These calculated values have been blurred a little, so none is exact

{"formula": "wurtzite GaN", "sg": "#186", "case": "(V_Ga + Fe_Ga) complex", "xc": "approximate HSE06 hybrid DFT", "pair binding energy for Fe_Ga (q = 0) + V_Ga (q = +1) -> (Fe_Ga-V_Ga) (q = +1) (energy cost of separating the pair) [eV]": 0.49}
{"formula": "Al2O3", "sg": "C2/m", "case": "Br migration by the interstitial mechanism, θ-phase, charge -1", "xc": "approximate r2SCAN meta-GGA", "remark": "In r2SCAN a form with the displaced host atom further from the guest, or the host further rearranged, lies up to 0.5 eV below the lowest compact form", "migration barrier height along [0 1 0] [eV]": 1.33}
{"formula": "monoclinic Ga₂O₃", "case": "(Zr_Ga + S_O) complex", "xc": "approximate HSE06 hybrid DFT", "pair binding energy for S_O (q = 0) + Zr_Ga (q = +1) -> (S_O-Zr_Ga) (q = +1) (energy cost of separating the pair) [eV]": -0.47}
{"formula": "Si-I", "case": "(Feᵢ + In_Si) complex", "xc": "approximate HSE06 hybrid DFT", "trap level E_t − E_v (+1/0) [eV]": 0.07}
{"formula": "Si2N2O", "sg": "Cmc21", "case": "F on O's site next to a vacancy of O", "xc": "approximate HSE06 hybrid DFT", "trap level E_t − E_v (-1/-2) [eV]": 6.46}
{"formula": "ZnGaInO₄", "sg": "#10", "case": "(Fᵢ + Hf_In) complex, alloy in an ordered configuration", "xc": "approximate HSE06 hybrid DFT", "remark": "Hf_In–F_i(+2) can rearrange into a lower defect; the host may rearrange around Hf_In–F_i(+1); Hf_In–F_i can rearrange into a lower defect", "trap level E_t − E_v (+2/+1) [eV]": 0.85}
{"formula": "InP", "sg": "#216", "case": "vacancy-mediated aluminum diffusion on the indium sublattice, zinc-blende, triply negative", "xc": "approximate HSE06 hybrid DFT", "3D migration energy barrier E_m [eV]": 2.27}
{"formula": "cubic GaAs", "case": "(Cu_Ga + Be_Ga) complex", "xc": "approximate HSE06 hybrid DFT", "pair binding energy for neutral defects (energy cost of separating the pair) [eV]": -0.42}
{"formula": "HfZrO4", "sg": "Pc", "case": "W on Hf's site next to a vacancy of O, an ordered alloy", "xc": "approximate HSE06 hybrid DFT", "pair binding energy for W_Hf (q = +2) + V_O (q = +2) -> (W_Hf-V_O) (q = +4) (energy cost of separating the pair) [eV]": 0.45}
{"formula": "m-HfO₂", "case": "(Hᵢ + Al_Hf) complex", "xc": "approximate HSE06 hybrid DFT", "pair binding energy for Al_Hf (q = -1) + Hᵢ (q = -1) -> (Al_Hf-Hᵢ) (q = -2) (energy cost of separating the pair) [eV]": -0.03}
{"formula": "HfSiO4", "sg": "I41/amd", "case": "Y on Hf's site next to a vacancy of O", "xc": "approximate HSE06 hybrid DFT", "pair binding energy for Y_Hf (q = -1) + V_O (q = +2) -> (Y_Hf-V_O) (q = +1) (energy cost of separating the pair) [eV]": 1.09}
{"formula": "MoS₂", "sg": "#194", "case": "Laᵢ diffusion, bulk 2H, triply positive", "xc": "approximate HSE06 hybrid DFT", "remark": "r2SCAN's barrier changed by -0.38 eV from the smaller supercell to the larger, so it may not be converged in the cell's size", "migration barrier in the (0 0 1) plane [eV]": 1.12}